# Approximate values from a learned model for possibly hypothetical materials

According to ML-r2SCAN, glassy Al2O3-SiO2-TiO2-Ta2O5 (molar ratio 21.1:32.7:31.3:15) (remark: a learned potential made the glass) has a static dielectric constant of 10.8.
According to ML-r2SCAN, glassy Ge52Se37Sb11 (remark: a learned potential made the glass) has a static dielectric constant of 23.3.
At the ML-r2SCAN level, glassy SiO2-Li2O (molar ratio 91.3:8.7) (remark: a learned potential made the glass) shows a static dielectric constant of 4.54.
According to ML-r2SCAN, glassy S43As31Se26 (remark: a learned potential made the glass) has a static dielectric constant of 8.8.
According to ML-r2SCAN, glassy Al2O3-TeO2 (molar ratio 39.9:60.1) (remark: a learned potential made the glass) has a static dielectric constant of 12.0.
At the ML-r2SCAN level, glassy In2O3-P2O5-ZnO-ZrO2 (molar ratio 61.9:15:12.4:10.6) (remark: a learned potential made the glass) shows a static dielectric constant of 14.3.
According to ML-r2SCAN, glassy Se66Sb27Ge7 (remark: a learned potential made the glass) has a static dielectric constant of 19.7.
According to ML-r2SCAN, glassy S71Se17Si12 (remark: a learned potential made the glass) has a static dielectric constant of 4.93.
At the ML-r2SCAN level, amorphous Ta73Co15Al9Si3 oxide (remark: a learned potential made the glass) shows a static dielectric constant of 16.1.
According to ML-r2SCAN, glassy WO3-B2O3 (molar ratio 89.5:10.5) (remark: a learned potential made the glass) has a static dielectric constant of 10.5.
According to ML-r2SCAN, glassy Al2O3-In2O3 (molar ratio 52:48) (remark: a learned potential made the glass) has a static dielectric constant of 12.1.
According to ML-r2SCAN, melt-quenched amorphous In67Ge31As2 (remark: a learned potential made the glass) has a static dielectric constant of 27.5.
At the ML-r2SCAN level, amorphous Mn73P21Te6 oxide (remark: a learned potential made the glass) shows a static dielectric constant of 11.9.
At the ML-r2SCAN level, amorphous Si62Nb38 oxide (remark: a learned potential made the glass) shows a static dielectric constant of 7.50.
According to ML-r2SCAN, glassy Lu2O3-PbO-Al2O3 (molar ratio 60.8:33.3:5.8) (remark: a learned potential made the glass) has a static dielectric constant of 16.8.
According to ML-r2SCAN, amorphous Si88Zr12 oxynitride with 5% N (remark: a learned potential made the glass) has a static dielectric constant of 4.89.
According to ML-r2SCAN, glassy HfO2-Al2O3-SiO2 (molar ratio 63.1:19:17.9) (remark: a learned potential made the glass) has a static dielectric constant of 13.0.
At the ML-r2SCAN level, amorphous Ge25Se66Te9 (remark: a learned potential made the glass) shows a static dielectric constant of 8.9.
According to ML-r2SCAN, glassy ZnO-GeO2-SiO2 (molar ratio 86:7:7) (remark: a learned potential made the glass) has a static dielectric constant of 11.4.
At the ML-r2SCAN level, glassy In2O3-ZnO-SiO2 (molar ratio 42.9:30:27.1) (remark: a learned potential made the glass) shows a static dielectric constant of 13.2.
At the ML-r2SCAN level, glassy Te46Si41Ge13 (remark: a learned potential made the glass) shows a static dielectric constant of 14.4.
At the ML-r2SCAN level, glassy B18C9N26Si47 (mass density 2.261 g cm⁻³) (remark: a learned potential made the glass) shows a static dielectric constant of 12.9.
At the ML-r2SCAN level, amorphous Ba61Hf28Al11 oxide (remark: a learned potential made the glass) shows a static dielectric constant of 15.2.
At the ML-r2SCAN level, glassy Al2O3-Lu2O3 (molar ratio 73:27) (remark: a learned potential made the glass) shows a static dielectric constant of 10.2.